Output of a DFT surrogate for possibly hypothetical materials (not simulated directly).

ML-DFT (r2SCAN) run on Sn3AgAl2Ti8N16 (P2/m) finished: ΔE_f = -1.17 eV per atom
ML-DFT (r2SCAN) run on Ga3ScO6 (P2/m), (1 1 0) surface plane, from the bulk band edges finished: ionization energy = 7.01 eV
ML-r2SCANh run on InRbO2 (P63/mmc) finished: static dielectric constant ε_0 = 10.2
ML-DFT (r2SCAN) run on crystalline PdRu/amorphous Al2O3 interface (remark: a learned potential made the glass; this method failed a lab check) finished: effective metal work function = 5.04 eV
ML-r2SCAN+rVV10 run on Sn(100)/AlPO4(10−12) interface (remark: this method failed a lab check) finished: ideal work of separation = 0.28 J m⁻²
ML-DFT (r2SCAN) run on La3MnCu2S8 (R-3m) finished: estimated energy band gap = 0.00 eV
ML-r2SCAN+rVV10 with HSE06 band edges run on P4/nmm WO3(001) on Fd-3m N(100) finished: valence band discontinuity ΔE_v (positive if higher in the film) = -0.56 eV
ML-DFT (r2SCAN) run on amorphous Y45Si22Fe20Ta13 oxide (remark: a learned potential made the glass) finished: estimated band gap including tail states = 3.58 eV
ML-r2SCAN+U run on TcNiSr2C6 (C2/m) finished: B_0 = 99 GPa
ML-r2SCAN+rVV10 run on AgLa2Sb4 (P-4m2) finished: estimated energy band gap = 0.00 eV
ML-r2SCAN+rVV10 run on melt-quenched amorphous carbon-hydrogen (52 at.% C and 48 at.% H, density 2.090 g/cm³) (remark: a learned potential made the glass) finished: per-atom formation energy = 0.16 eV per atom
ML-r2SCAN+rVV10 with HSE06 band edges run on Ru5Si3(110)/KLaS2(10-14) (remark: this method failed a lab check) finished: n-type barrier height = 1.02 eV
ML-r2SCAN+rVV10 run on amorphous Ti45Al32Nb15Si8 oxide (remark: a learned potential made the glass) finished: per-atom formation energy = -3.16 eV per atom
ML-r2SCAN+rVV10 with HSE06 band edges run on TiN(001)/CaMoO4(001) interface finished: n-type barrier height = 0.34 eV
ML-DFT (r2SCAN) run on melt-quenched amorphous Co0.54B0.34Si0.12 (remark: a learned potential made the glass) finished: ρ = 7.24 g/cm³
ML-DFT (r2SCAN) run on InAlAs2(001) covered by NbB finished: interface energy E_int = 1.60 J m⁻²
ML-r2SCAN+rVV10 run on Au3K5Cs2 (Cmc21), (0 1 0) surface plane finished: surface formation energy = 0.15 J m⁻²
ML-r2SCAN+U+rVV10 run on BaAl2O4 (barium aluminum oxide) (Imma), (0 1 3) surface plane finished: surface formation energy = 1.36 J m⁻²
ML-DFT (r2SCAN) run on Nb5Mg3Bi (I4mm) finished: estimated energy band gap = 0.00 eV
ML-DFT (r2SCAN) run on melt-quenched amorphous silicon barium oxynitride (Si0.86Ba0.14O1.697N0.108) (remark: a learned potential made the glass) finished: static relative permittivity = 5.87
ML-DFT (r2SCAN) run on colquiriite-type CoCaLiF6, neutral fluorine vacancy defect, F-rich finished: formation energy = 3.99 eV
ML-DFT (r2SCAN) run on melt-quenched amorphous Ge0.51Se0.49 (remark: a learned potential made the glass) finished: static relative permittivity = 20.7
ML-DFT (r2SCAN) run on amorphous Te68Ta32 oxide (remark: a learned potential made the glass) finished: static relative permittivity = 22.8
ML-r2SCAN+U run on WTi2Na2N2O12 (R3) finished: ΔE_f = -1.89 eV per atom
ML-r2SCAN with HSE06's shift run on amorphous Mg57Ni31Hf12 oxide (remark: a learned potential made the glass; this method failed a lab check) finished: estimated Tauc gap = 4.43 eV
ML-hybrid DFT (HSE06) run on Cu6GeWSe8 (P63mc), (10-10) surface plane, from the bulk band edges finished: ionization energy = 5.29 eV
ML-r2SCAN+rVV10 run on Nb2GaC(0001)/cubic GaN(111)A interface (remark: this method failed a lab check) finished: ideal work of separation = 4.86 J m⁻²
ML-DFT (r2SCAN) run on Cu4ZrSe4 (P-43m) finished: hole eff. mass = 1.25 m0
ML-DFT (r2SCAN) run on ScGa3Al2 (P1) finished: estimated energy band gap = 0.00 eV
ML-r2SCAN+rVV10 run on melt-quenched amorphous Zn0.46Ti0.35In0.11Si0.08O1.48 (remark: a learned potential made the glass) finished: ρ = 4.86 g/cm³
ML-DFT (r2SCAN) run on AlBi5N (P4/mmm), (1 0 1) surface plane finished: work function = 3.96 eV
ML-r2SCAN+rVV10 run on melt-quenched amorphous boron-hydrogen (79 at.% B and 21 at.% H, density 2.068 g/cm³) (remark: a learned potential made the glass) finished: per-atom formation energy = 0.15 eV per atom